Machine-learning estimates, not calculations

According to estimated hybrid DFT (HSE06), the O_Si-F_i associate in 4H-SiC (remark: shallow levels aren't counted) has a transition level above valence band (+1/0) of 1.76 eV.

According to ML-hybrid DFT (HSE06), the C_N-Y_Si associate in beta-Si3N4 (remark: shallow levels aren't counted) has a transition level above valence band (-1/-2) of 3.13 eV.

According to surrogate hybrid DFT (HSE06), La on Hf's site next to interstitial F in HfZrO4 [Pc] (an ordered alloy) (remark: shallow levels aren't counted) has a transition level above valence band (0/-2) of 1.5 eV.

According to surrogate hybrid DFT (HSE06), Mg on Ga's site next to a vacancy of Ga in zinc-blende GaP [F-43m] (remark: shallow levels aren't counted) has a transition level above valence band (0/-1) of 0.76 eV.

According to ML-hybrid DFT (HSE06), a pair made of a silicon-on-aluminum substitution and vanadium at an interstitial site in sapphire (Al2O3) (remark: shallow levels aren't counted) has a transition level above valence band (+1/0) of 5.84 eV.

According to ML-hybrid DFT (HSE06), the Sc_In-W_In associate in InGaZnO4 [P2/m, no. 10] (compositionally ordered alloy) (remark: shallow levels aren't counted) has a transition level above valence band (+2/+1) of 2.64 eV.

At the ML-hybrid DFT (HSE06) level, the C_N-Fe_Al associate in AlN (remark: shallow levels aren't counted) shows a transition level above valence band (+1/0) of 0.7 eV.

At the ML-predicted hybrid DFT (HSE06) level, Nb on Sn's site next to interstitial Co in rutile SnO2 [P42/mnm] (remark: shallow levels aren't counted) shows a transition level above valence band (+4/+3) of 0.34 eV.

According to ML-predicted hybrid DFT (HSE06), the Cu_Hf-K_i associate in monoclinic HfO2 [P2_1/c, no. 14] (remark: shallow levels aren't counted) has a transition level above valence band (-1/-2) of 2.83 eV.

At the ML-hybrid DFT (HSE06) level, the V_C-Fe_i associate in C [Fd-3m, no. 227] (remark: shallow levels aren't counted) shows a transition level above valence band (+1/0) of 1.6 eV.

According to surrogate hybrid DFT (HSE06), the In_Ge-La_Ge associate in Ge (remark: shallow levels aren't counted) has a transition level above valence band (+1/0) of 0.05 eV.

According to ML-hybrid DFT (HSE06), the V_Si-N_i associate in Si (remark: shallow levels aren't counted) has a transition level above valence band (0/-1) of 0.78 eV.

At the estimated hybrid DFT (HSE06) level, the Ag_W-Zr_W associate in 2H-WSe2 (remark: shallow levels aren't counted) shows a transition level above valence band (-1/-2) of 0.83 eV.

According to ML-estimated hybrid DFT (HSE06), the Al_In-Cl_As associate in CuAu-I ordered In0.5Ga0.5As [P-4m2, no. 115] (compositionally ordered alloy) (remark: shallow levels aren't counted) has a transition level above valence band (+2/0) of 0.51 eV.

According to ML-predicted hybrid DFT (HSE06), the Mn_Si-Y_Hf associate in HfSiO4 [I4_1/amd, no. 141] (remark: shallow levels aren't counted) has a transition level above valence band (-2/-3) of 4.54 eV.

At the surrogate hybrid DFT (HSE06) level, the Na_Al-Zr_Al associate in AlAs (remark: shallow levels aren't counted) shows a transition level above valence band (0/-1) of 0.43 eV.

According to surrogate hybrid DFT (HSE06), the Sb_Mo-Zr_Mo associate in 2H-MoS2 (remark: shallow levels aren't counted) has a transition level above valence band (-1/-2) of 0.2 eV.

According to ML-estimated hybrid DFT (HSE06), Hf on Si's site next to Zn on Si's site in α-quartz SiO2 [P3221] (remark: shallow levels aren't counted) has a transition level above valence band (-1/-2) of 3.13 eV.

According to ML-predicted hybrid DFT (HSE06), the P_O-O_i associate in hexagonal La2O3 (remark: shallow levels aren't counted) has a transition level above valence band (+1/-1) of 3.02 eV.

At the estimated hybrid DFT (HSE06) level, the W_Ga-Y_Ga associate in GaN (remark: shallow levels aren't counted) shows a transition level above valence band (+2/+1) of 1.88 eV.

At the ML-hybrid DFT (HSE06) level, the C_O-Sc_Si associate in sinoite (Si2N2O) (remark: shallow levels aren't counted) shows a transition level above valence band (-1/-2) of 3.78 eV.